## Cs3Ti4O14Te2Cl [Pnnm, No. 58]
ML-HSE06 results
predicted E_g (direct): 4.0 eV

## Te3Se4O2 [C2, No. 5]
ML-HSE06+D3 results
predicted E_g (direct): 1.5 eV

## Na2SrZn2Se4 [C2/m]
ML-HSE06 results
predicted E_g (direct): 2.5 eV

## TiMg6O8 [Imm2, No. 44]
ML-r2SCAN+U results
predicted E_g (direct): 4.0 eV

## CuY2KGe3O10 [P1, No. 1]
ML-HSE06 results
predicted E_g (direct): 3.1 eV

## GaLiGeSiN4 [Pc, No. 7]
ML-HSE06 results
predicted E_g (direct): 4.9 eV

## Bi3Mg6As [P21/c, No. 14]
ML-HSE06 results
predicted E_g (direct): 0.8 eV

## SmLuO4 [Cm, No. 8]
ML-HSE06 results
remark: 4f levels left out
predicted E_g (direct): 5.8 eV

## TiAg2F6 [I4/mmm, No. 139]
ML-HSE06 results
predicted E_g (direct): 4.4 eV

## Ba4Po2TeS7 [R3m, No. 160]
ML-r2SCAN+rVV10 results
predicted E_g (direct): 1.2 eV

## (NO)(BrF4) [I4cm]
ML-r2SCAN+rVV10 results
predicted E_g (direct): 2.3 eV

## VMn2F6 [P42/mnm, No. 136]
ML-r2SCAN+U results
predicted E_g (direct): 2.1 eV

## PuCu2Cs3O6 [C2/m, No. 12]
ML-r²SCAN results
predicted E_g (direct): 0.9 eV

## LiCu2CsS2 [C2/m, No. 12]
ML-HSE06 results
predicted E_g (direct): 2.9 eV

## ZnTi3Si2O8 [Cmcm]
ML-r2SCAN+U results
predicted E_g (direct): 1.4 eV

## NaBiO2 [Fdd2]
ML-optB86b-vdW results
predicted E_g (direct): 1.1 eV

## NaCuCdS2 [P1]
ML-r2SCAN+rVV10 results
predicted E_g (direct): 1.8 eV

## Ta6Po2IBr12F [P-3m1, No. 164]
ML-r2SCAN+rVV10 results
predicted E_g (direct): 1.1 eV

## K2VO6As [P21/c, No. 14]
ML-r²SCAN results
predicted E_g (direct): 3.7 eV

## ZrCO3 [R-3, No. 148]
ML-HSE06+D3 results
predicted E_g (direct): 4.2 eV

## Cu2K3O5 [Cmcm, No. 63]
ML-r2SCANh results
predicted E_g (direct): 2.1 eV

## K5CsO3 [P3m1, No. 156]
ML-HSEsol results
predicted E_g (direct): 2.9 eV

## CoCr2BO6 [C2/c, No. 15]
ML-HSE06 results
predicted E_g (direct): 3.5 eV

## AlScNaK3Br10 [P21/c, No. 14]
ML-HSE06 results
predicted E_g (direct): 4.5 eV